Machine-learning estimates for possibly hypothetical materials (not calculations)

ML-r2SCAN+U gives tetragonal Sr3Mg16Mn15O35 [I4_1] a shear modulus of 86 GPa.
ML-r2SCAN+rVV10 predicts that orthorhombic In2Po8GeTe17 [Pbam] has a shear modulus of 13.3 GPa.
ML-DFT (r2SCAN) predicts that tetragonal NdCo2B2 [I4/mmm] has a shear modulus of 100 GPa.
ML-DFT-PBEsol predicts that triclinic NbV6Mo12 [P-1] has a shear modulus of 94 GPa.
ML-DFT (r2SCAN) gives tetragonal CrMnAs [P4/nmm] a shear modulus of 38.5 GPa.
ML-r2SCAN+rVV10 predicts that rhombohedral BaRhO7Sb24 [R3] has a shear modulus of 12.3 GPa.
ML-DFT (r2SCAN) gives trigonal Ac2BiO2 [P3] a shear modulus of 24.7 GPa.
ML-r2SCAN+U gives triclinic Y2Al2CrInO9 [P-1] a shear modulus of 106 GPa.
ML-DFT (r2SCAN) gives trigonal SrSn2P2 [P-3m1] a shear modulus of 28.3 GPa.
ML-DFT (r2SCAN) gives LaAu2Sn [Pmma] a shear modulus of 23.6 GPa.
ML-DFT (r2SCAN) predicts that Tm3HfB3H9N15 [Im-3m] has a shear modulus of 61 GPa.
ML-DFT (r2SCAN) gives hexagonal Ca3Al7Ga8Ag3Rh3 [P6_3/mmc] a shear modulus of 52 GPa.
ML-r2SCAN+rVV10 predicts that orthorhombic CuCrSnS3 [Cmc2_1] has a shear modulus of 32.6 GPa.
ML-DFT (r2SCAN) gives tetragonal Ag2CdSnTe4 [I-4] a shear modulus of 13.2 GPa.
ML-DFT (r2SCAN) predicts that W2Nb2MgZr3N7 [R3m] has a shear modulus of 163 GPa.
ML-DFT (r2SCAN) gives Y2CoRhC [P4/mmm] a shear modulus of 56 GPa.
ML-r2SCAN+rVV10 predicts that monoclinic Sr2Al4PoTe7 [C2] has a shear modulus of 14.6 GPa.
ML-r2SCAN+rVV10 gives NaLiSbAsO6 [P2/m] a shear modulus of 54 GPa.
ML-r2SCAN+U gives monoclinic Mo(PO3)(PO4) [C2] a shear modulus of 45.4 GPa.
ML-r2SCAN+U predicts that orthorhombic Fe2AlNbO6 [Iba2] has a shear modulus of 65 GPa.
ML-DFT (r2SCAN) gives orthorhombic La2Be3Zn9SiPt15 [Immm] a shear modulus of 64 GPa.
ML-DFT (r2SCAN) gives Sc6Si2Pb9O6 [P-3c1] a shear modulus of 21.6 GPa.
ML-DFT (r2SCAN) predicts that tetragonal ScNi3Cu2 [P4_2/n] has a shear modulus of 63 GPa.
ML-DFT (r2SCAN) gives triclinic Li3N3Se [P1] a shear modulus of 20.8 GPa.
ML-DFT (r2SCAN) predicts that cubic Rb2PbMgF6 [Fm-3m] has a shear modulus of 28.8 GPa.
ML-DFT (LDA) gives tetragonal Ba5Pd2Au [I4/mcm] a shear modulus of 9.6 GPa.
ML-r2SCAN+U predicts that rhombohedral NaBa3NpO6 [R-3c] has a shear modulus of 39.9 GPa.
ML-r2SCAN+U predicts that monoclinic ScBi3O6 [P2_1/c] has a shear modulus of 52 GPa.
ML-r2SCAN+rVV10 predicts that orthorhombic NiRhGe2 [Pmn2_1] has a shear modulus of 78 GPa.
ML-r2SCAN+rVV10 gives rhombohedral Ce15Bi3B2Te10 [R-3m] a shear modulus of 31.8 GPa.
ML-r2SCAN+U gives monoclinic SrBePNbO6 [Pc] a shear modulus of 49 GPa.
ML-DFT (r2SCAN) predicts that V12Mo3Ru8W [Cmmm] has a shear modulus of 119 GPa.